We used a machine-learned model to estimate what the named method would give for every value below; these are not calculations or measurements. Some random noise has been added.

The binding energy of the complex for neutral pair from neutral constituents (energy cost of separating the pair) for the Cr–Ni complex (Cr_{i}–Ni_{Ge}) in zinc-blende Si0.5Ge0.5 (chemically ordered alloy), according to ML-predicted HSE06, is about 1.6 eV.
For interstitial silver at the boundary between SiGe(100) and a film of IrSi (MnP type) (remark: an idealized interface), we find the ML-predicted r²SCAN interfacial segregation energy to be -1.5 eV.
ML-predicted r²SCAN predicts the segregation energy (final minus initial energy as the dopant leaves the semiconductor interior for the best interface site) for a single iron interstitial in the interfacial region of LaSi2 (ThSi2 type)/Ge(100) (remark: an idealized interface) to be -2.3 eV.
The short answer is that the ML-predicted r²SCAN work of separation (relaxed separated slabs minus the joined interface, per unit area, with the impurity on its preferred side) for Ru(0001)/YF3(001) (β-YF3 structure) with fluorine at a dose of 1.0e15 cm^-2 between film and substrate (remark: not checked against measurements) is 0.51 J m⁻².
Note on Ti(i)-Sr(Hf) in orthorhombic HfO2 (Pca21, #29): binding energy (positive if they attract) (between neutral defects) with ML-predicted HSE06 is about 6.4 eV.
The ML-predicted HSE06 functional places the interstitial detachment energy (cost of moving the added interstitial far from the cluster, all species neutral) for nitrogen at an interstitial site added to a dopant-vacancy complex of composition S4V in silicon (Si) at -1.44 eV.
Density functional theory with ML-predicted HSE06 puts the association energy for neutral defects (positive = bound) for Zn_i–C_i in tungstenite (WS2) (P63/mmc) at about 1.41 eV.
ML-predicted HSE06 puts the pair dissociation energy (energy needed to split the neutral pair into isolated neutral defects) for the nearest-neighbour configuration of an adsorbed manganese atom and gold occupying one Mo site in 1L-MoS2 at about 4.6 eV.
With the ML-predicted r²SCAN functional, the best-site segregation energy (interface minus semiconductor interior) for an interstitial chlorine atom at the junction of HfGe2 and Si(110) (remark: an idealized interface) works out to about -2.9 eV.
The ML-predicted r²SCAN+rVV10 value of the interfacial work of separation (both surfaces relaxed, impurity retained by the one that binds it more strongly) for the Nb(110)-on-Ta-terminated Ta2B(001) (CuAl2 structure) interface carrying boron at 0.11 monolayer coverage (remark: this method has passed no lab check, and failed one on pairs that react) is about 5.03 J m⁻².
